Estimated by a model fitted to DFT

crystal & theory & remark & separation work [J m-2] \\
\hline
hexagonal Cr₂AlC (0001) deposited on orthorhombic Ir₂Si (100) & ML-estimated r²SCAN+rVV10 & - & 5.13 \\
tetragonal NbTe₄ (111) deposited on trigonal SrSb₂O₆ (11-20) & ML-estimated r²SCAN+rVV10 & this method failed a lab check: work of separation & 0.89 \\
cubic TbHg (111) deposited on tetragonal SmSF (001) & ML-estimated r²SCAN+rVV10 & this method failed a lab check: work of separation & 2.06 \\
P6/mmm LaCu2(10-10) on F-43m ZnS(111)A & ML-estimated r²SCAN+rVV10 & this method failed a lab check: work of separation & 1.75 \\